Calculated results with some random noise added

Al-vacancy-assisted migration of Al-site Hf in hexagonal AlN (space group P63mc, hexagonal) (wurtzite, q = -2) was studied in approximate hybrid DFT (HSE06), where its 3D migration barrier equals 3 eV.
Cu_i diffusion in tetragonal TiO2 (space group P42/mnm, tetragonal) (rutile, q = +1) was studied in approximate hybrid DFT (HSE06), where its E_m along [0 0 1] equals 0.05 eV.
Sn migration by the vacancy mechanism in Ge (space group Fd-3m) (diamond-cubic, on Ge's site, paired with a vacancy of Ge, charge -1, unpaired electrons: 1) was studied in approximate hybrid DFT (HSE06) (remark: At the lowest form or the saddle a carrier is only weakly bound, and spreads over much of the supercell; The program warned of excitonic_instability at the lowest form or on the highest hop, so an electronic state may not be the lowest), where its 3D migration barrier equals 0.71 eV.
Na_i diffusion in orthorhombic Si2N2O (space group Cmc21, orthorhombic) (orthorhombic, q = +1) was studied in approximate hybrid DFT (HSE06), where its E_m along [0 0 1] equals 0.34 eV.
Sn_i diffusion in hexagonal SiC (space group P63mc, hexagonal) (4H, q = +2) was studied in approximate DFT (r2SCAN), where its (0 0 1) in-plane migration barrier equals 3.63 eV.
Cu migration by the interstitial mechanism in ZnTe (space group F-43m) (zinc-blende, charge +1) was studied in approximate hybrid DFT (HSE06), where its 3D migration barrier equals 0.78 eV.
In_i diffusion in cubic ZnS (space group F-43m, cubic) (zinc-blende, q = +1) was studied in approximate DFT (r2SCAN), where its 3D migration barrier equals 0.53 eV.
Ta-vacancy-assisted migration of Ta-site vanadium in hexagonal TaN (space group P-6m2, hexagonal) (WC-type) was studied in approximate DFT (r2SCAN), where its (0 0 1) in-plane migration barrier equals 3.39 eV.
Within approximate DFT (r2SCAN), Ge_i diffusion in cubic GaP (space group F-43m, cubic) (zinc-blende, q = 0) is found to have a 3D migration barrier of 0.68 eV.
He_i diffusion in hexagonal Co (space group P63/mmc, hexagonal) (hcp) was studied in approximate DFT (r2SCAN), where its 3D migration barrier equals 0.04 eV.
Pd_i diffusion in tetragonal HfSiO4 (space group I41/amd, tetragonal) (zircon-type, q = 0) was studied in approximate DFT (r2SCAN), where its E_m along [0 0 1] equals 0.24 eV.
Ni migration by the interstitial mechanism in La2O3 (space group P-3m1) (hexagonal, charge +2, unpaired electrons: 2) was studied in approximate DFT (r2SCAN) (remark: The lowest form's or the saddle's largest moves, in the smaller cell and then in HSE06, add up to over 0.8 Å, so HSE06's value is less sure), where its (0 0 1) in-plane migration barrier equals 1.18 eV.
Within approximate DFT (r2SCAN), Pd_i diffusion in hexagonal WS2 (space group P63/mmc, hexagonal) (bulk 2H, q = 0) is found to have a (0 0 1) in-plane migration barrier of 0.9 eV.
Ca migration by the interstitial mechanism in Al2O3 (space group C2/m) (θ-phase, charge +2) was studied in approximate hybrid DFT (HSE06), where its E_m along [0 1 0] equals 0.9 eV.
Within approximate hybrid DFT (HSE06), Ge-vacancy-assisted migration of Ge-site W in tetragonal GeO2 (space group P42/mnm, tetragonal) (rutile, q = -2) is found to have an E_m along [0 0 1] of 4.48 eV.
Sn_i diffusion in cubic CaF2 (space group Fm-3m, cubic) (fluorite-type, q = 0) was studied in approximate hybrid DFT (HSE06) (remark: r2SCAN's barrier changed by -0.34 eV from the smaller supercell to the larger, so it may not be converged in the cell's size), where its 3D migration barrier equals 0.65 eV.
Within approximate hybrid DFT (HSE06), Cu_i diffusion in cubic ZnSe (space group F-43m, cubic) (zinc-blende, q = +1) is found to have a 3D migration barrier of 0.15 eV.
Ru_i diffusion in cubic AlAs (space group F-43m, cubic) (zinc-blende, q = +2) was studied in approximate DFT (r2SCAN) (remark: At the highest saddle the closed shell isn't the lowest electronic state; If the spin changes on the way, to 2 unpaired electrons, the barrier in r2SCAN in the smaller cell could be as low as 2.23 eV; If the spin changes on the way, to 4 unpaired electrons, the barrier in r2SCAN could be as low as 2.14 eV; If the spin changes on the way, to 4 unpaired electrons, the barrier in HSE06 could be as low as 2.14 eV), where its 3D migration barrier equals 2.26 eV.
W_i diffusion in tetragonal SnO (space group P4/nmm, tetragonal) (tetragonal, q = +2, unpaired electrons: 2) was studied in approximate DFT (r2SCAN) (remark: The search reached its limit of time before it had tried every likely hop, so a lower path is likelier than usual; r2SCAN's barrier changed by +0.36 eV from the smaller supercell to the larger, so it may not be converged in the cell's size; If the spin changes on the way, to 0 unpaired electrons, the barrier in r2SCAN could be as low as 2.15 eV; If the spin changes on the way, to 0 unpaired electrons, the barrier in HSE06 could be as low as 2.08 eV), where its (0 0 1) in-plane migration barrier equals 2.14 eV.
Within approximate DFT (r2SCAN), N_i diffusion in cubic Al5Y3O12 (space group Ia-3d, cubic) (garnet, q = +3) is found to have a 3D migration barrier of 0.93 eV.
Within approximate hybrid DFT (HSE06), Zr_i diffusion in cubic C (space group Fd-3m, cubic) (diamond-cubic, q = 0) (remark: r2SCAN's barrier changed by +0.37 eV from the smaller supercell to the larger, so it may not be converged in the cell's size) is found to have a 3D migration barrier of 3.43 eV.
Within approximate DFT (r2SCAN), Si-vacancy-assisted migration of Si-site Ga in cubic Si (space group Fd-3m, cubic) (diamond-cubic, q = -1, unpaired electrons: 2) is found to have a 3D migration barrier of 1.34 eV.
Ti-vacancy-assisted migration of Ti-site Nb in orthorhombic TiSi2 (space group Fddd, orthorhombic) (C54) was studied in approximate DFT (r2SCAN), where its 3D migration barrier equals 4.56 eV.
Within approximate DFT (r2SCAN), Co_i diffusion in tetragonal ordered In0.5Ga0.5As (space group P-4m2, tetragonal) (ordered zinc-blende, q = +1, unpaired electrons: 2) (remark: The search reached its limit of time before it had tried every likely hop, so a lower path is likelier than usual) is found to have a (0 0 1) in-plane migration barrier of 0.08 eV.
Within approximate DFT (r2SCAN), Zr migration by the vacancy mechanism in Mo (space group Im-3m) (bcc, on Mo's site, paired with a vacancy of Mo) is found to have a 3D migration barrier of 1.67 eV.
Na migration by the interstitial mechanism in LaAlO3 (space group R-3c) (rhombohedral, charge +1) was studied in approximate DFT (r2SCAN), where its 3D migration barrier equals 1.08 eV.
Within approximate DFT (r2SCAN), O-vacancy-assisted migration of O-site C in rhombohedral TaLiO3 (space group R3c, rhombohedral) (rhombohedral, q = 0) (remark: The lowest form's or the saddle's largest moves, in the smaller cell and then in HSE06, add up to over 0.8 Å, so HSE06's value is less sure) is found to have a (0 0 1) in-plane migration barrier of 1.98 eV.
B_i diffusion in cubic Nb (space group Im-3m, cubic) (bcc) was studied in approximate DFT (r2SCAN), where its 3D migration barrier equals 0.36 eV.
Br_i diffusion in monoclinic Ga2O3 (space group C2/m, monoclinic) (β-phase, q = -1) was studied in approximate DFT (r2SCAN) (remark: In r2SCAN a form with the displaced host atom further from the guest, or the host further rearranged, lies up to 0.2 eV below the lowest compact form), where its E_m along [0 1 0] equals 0.51 eV.
Y-vacancy-assisted migration of Y-site Fe in rhombohedral YOF (space group R-3m, rhombohedral) (rhombohedral, q = -3, unpaired electrons: 5) was studied in approximate DFT (r2SCAN), where its (0 0 1) in-plane migration barrier equals 2.98 eV.
Ga-vacancy-assisted migration of Ga-site Hf in cubic GaAs (space group F-43m, cubic) (zinc-blende, q = -2) was studied in approximate hybrid DFT (HSE06), where its 3D migration barrier equals 1.97 eV.
Al_i diffusion in cubic Y2O3 (space group Ia-3, cubic) (bixbyite, q = +1) was studied in approximate hybrid DFT (HSE06), where its 3D migration barrier equals 1.62 eV.